In place of calculations or measurements, all entries below give a machine-learned model's estimate of what the named method would yield. Some random noise has been added.

The binding energy Eb (> 0 is attractive) for neutral defects obtained with ML-HSE06 for a complex of an O monovacancy and a Cr substitutional on In in bixbyite indium sesquioxide (No. 206) is -0.2 eV.
For the relaxed work of separation (impurity left on the energetically preferred surface) of antimony(0001) on yttrium hexaboride (111) with 3.5 sulfur atoms per square nanometre trapped beneath the film (remark: not checked against measurements), ML-r2SCAN yields 0.05 J m⁻².
Within ML-HSE06, the total binding energy (fully separated minus clustered, neutral charge states throughout) for a single GaN3V defect in silicon-I comes to about 8.4 eV.
Method: ML-HSE06; property: binding energy of the complex for neutral pair from neutral constituents (> 0 is attractive); structure: Co on Ge's site next to Y on Si's site in zinc-blende SiGe (F-43m, an ordered alloy); value: about 2.10 eV.
For a system consisting of the manganese interstitial located at the SiGe(110)/Pd3Sn boundary (remark: an idealized interface), the ML-r2SCAN segregation energy (minimum dopant energy over interface sites minus its energy within the semiconductor) is -1.90 eV.
For copper(111) on B-terminated dimolybdenum boride (001) with 12.3 chlorine atoms per square nanometre trapped beneath the film (remark: this method has passed no lab check, and failed one on pairs that react), the relaxed work of adhesion at the ML-r2SCAN+rVV10 level of theory is 1.75 J m⁻².
The ML-r2SCAN functional places the relaxed adhesion energy (work per area to split the interface, minimized over which surface keeps the impurity) for a film of tungsten(110) on molybdenum disilicide (101) with an amount of chlorine equivalent to 1/3 ML at the interface (remark: not checked against measurements) at 1.0 J m⁻².
The ML-HSE06 data give the complex binding energy (sum of the two neutral formation energies minus that of the neutral pair) for an extra chromium atom on the monolayer and nitrogen on the Se sublattice side by side in molybdenum diselenide monolayer as 1.42 eV.
